Learned estimates of DFT results for materials that may not exist (not calculations):

Calculations on the (100) Cu₂GaAlS₄ surface (#82) with an ML model of the study of adsorption in HSE06+D4 (starting from r²SCAN's structures) yield an adsorption energy of CO by HSE06+D4 of -1.10 eV.
With ML-RPBE, we obtain for the (11-21) Cr₄₇C₄₈As surface (#189) an adsorption energy of CH3 by RPBE of 0.10 eV.
Calculations on SiNi₁₀W₂O₁₆ (#166) with ML-r²SCAN+U (remark: without LO-TO splitting) yield a highest zone-center phonon of 807 cm-1.
Calculations on the (210) surface of Tm₂Hf₂O₇ (thulium hafnate) (#227) (from the bulk band edges) with ML-DFT (r2SCAN) (remark: 4f levels left out) yield an ionization potential of 5.49 eV.
Calculations on an iodine-site vacancy in cubic antiperovskite K₃OI with ML-DD-RSH-CAM (remark: further charges may be stable) yield a transition level above valence band (+1/0) of 2.22 eV.
Calculations on Co₂(AsO₄)Br (#11) with ML-r²SCAN+U and HSE06 yield a static dielectric constant of 8.0.
With ML-r²SCAN with HSE06 band edges, we obtain for boron replacing carbon in Al₄C₂TeS (#82) (remark: further charges may be stable) a transition level above valence band (+1/0) of 0.49 eV.
Calculations on PdTe2 on ZnO(10-10) with ML-DFT (r2SCAN) yield an interface energy of 1.09 J/m².
With ML-DFT (r2SCAN), we obtain for V₆Mo₅Te (#71) a plasma frequency of 3.52 eV.
Calculations on monolayer WSSe (S side down) on PtTe2 with ML-r²SCAN+rVV10 with HSE06 band edges (remark: this method failed a lab check) yield an electron barrier of 0.44 eV.
Calculations on β-(Al₀.₇₅Ga₀.₂₅)₂O₃/β-(Al₀.₃₇₅Ga₀.₆₂₅)₂O₃, pseudomorphic on β-Ga₂O₃(010) with an ML model of a dielectric-dependent hybrid + SOC (remark: this method failed a lab check) yield a hole barrier from the first layer into the second of -0.15 eV.
Calculations on Sc₂TiPd₄SbIr₃ (#166) with ML-DFT (r2SCAN) yield a formation energy of -0.74 eV/atom.